Surrogate-model predictions

## SiC, Ni on the Si site paired with a Si vacancy with charge +1, 4H
ML-r2SCAN results
energy barrier for diffusion (excluding formation): 4.34 eV

## La2O3, C in interstitial configuration, q = 0, hexagonal
surrogate r2SCAN results
rate-limiting migration barrier: 1.58 eV